compound, functional, remark, predicted optical band gap (Tauc) [eV]
"amorphous La2O3–TiO2–Y2O3 (44.7 mol% La2O3, 37.4 mol% TiO2, 17.9 mol% Y2O3)", ML-r2SCAN with HSE06's shift, a learned potential made the glass; this method failed a lab check, 4.68
amorphous Ba0.55Hf0.23Al0.22O0.63N0.47, ML-r2SCAN with HSE06's shift, a learned potential made the glass; this method failed a lab check, 2.98
"amorphous SiO2–Li2O–Al2O3 (81.7 mol% SiO2, 8.9 mol% Li2O, 9.5 mol% Al2O3)", ML-r2SCAN with HSE06's shift, a learned potential made the glass; this method failed a lab check, 6.98
"amorphous WO3–In2O3–Y2O3 (71.8 mol% WO3, 18.6 mol% In2O3, 9.6 mol% Y2O3)", ML-r2SCAN with HSE06's shift, a learned potential made the glass; this method failed a lab check, 4.17
amorphous P87Ni13 oxide, ML-r2SCAN with HSE06's shift, a learned potential made the glass; this method failed a lab check, 5.92
amorphous Hf32Al29Bi25P14 oxynitride with 44% N, ML-r2SCAN with HSE06's shift, a learned potential made the glass; this method failed a lab check, 3.20
amorphous Zr71La29 oxide, ML-r2SCAN with HSE06's shift, a learned potential made the glass; this method failed a lab check, 5.18
amorphous Si52B40Zn8 oxide, ML-r2SCAN with HSE06's shift, a learned potential made the glass; this method failed a lab check, 6.64
amorphous Al71Si29 oxynitride with 56% N, ML-r2SCAN with HSE06's shift, a learned potential made the glass; this method failed a lab check, 4.60
"amorphous GeO2–Nb2O5–Ga2O3–ZnO (58.8 mol% GeO2, 15.7 mol% Nb2O5, 15 mol% Ga2O3, 10.5 mol% ZnO)", ML-r2SCAN with HSE06's shift, a learned potential made the glass; this method failed a lab check, 4.52
amorphous Te29Se71, ML-r2SCAN with HSE06's shift, a learned potential made the glass; this method failed a lab check, 0.96
amorphous In43La28Zr15Sn14 oxide, ML-r2SCAN with HSE06's shift, a learned potential made the glass; this method failed a lab check, 3.49